# Output of a DFT surrogate for known or invented materials (not calculations)

[ML-r2SCAN+rVV10 with HSE06 band edges] film of B₆P(101̄1) (R3̄m) on CuInS₂(101) (I4̄2d): valence band offset ΔEv (positive if lower in CuInS₂) = -0.77 eV
[ML-HSE06] As₄CdGa₄S (R3m, No. 160), Au_Ga defect (remark: further charges may be stable): (−/0) thermodynamic transition level above the valence band edge = 0.26 eV
[ML-r2SCAN] V3TaC4 (Cmmm), neutral Ta vacancy, Ta-rich: defect formation energy = 3.80 eV
[ML-r2SCAN] AlBiO₃(1 0 0) surface (Pnma, No. 62): valence band maximum below the vacuum level = 5.86 eV
[ML-r2SCAN+rVV10] monolayer MoSSe (Se side down) on VSe2: unrelaxed interfacial cleavage energy = 0.32 J/m^2
[ML-r2SCAN+rVV10] non-crystalline As–Te–Se (25 at.% As, 43 at.% Te and 32 at.% Se) (remark: a learned potential made the glass): per-atom formation energy = 0.06 eV per atom
[ML-r2SCAN] Al₇LiMgMn (Immm, No. 71): electron-phonon resistivity at 300 K = 26.4 μΩ cm
[ML-r2SCAN, quasi-harmonic to first order] ordered Hf₁.₅Zr₀.₅NbAl (Pmmm, No. 47): r²SCAN orientation-averaged coefficient of linear thermal expansion at room temperature = 7.3 ppm/°C
[ML-r2SCAN] Fe₂₄Ru₇Zn (P1̄, No. 2): Drude plasma frequency = 3.02 eV
[ML-r2SCAN with HSE06's shift] non-crystalline Ta₀.₅₉Si₀.₂₆Ti₀.₁₅Ox (remark: a learned potential made the glass; this method failed a lab check): estimated Tauc bandgap Eg = 4.58 eV
[ML-r2SCAN with HSE06 band edges] Ti3Ga on GaN(0001) (remark: this method failed a lab check): n-type Schottky barrier height = 0.78 eV
[ML-r2SCAN+rVV10 with HSE06 band edges] monolayer HfS2 on Ru(0001) (remark: this method failed a lab check): n-type Schottky barrier height = 0.41 eV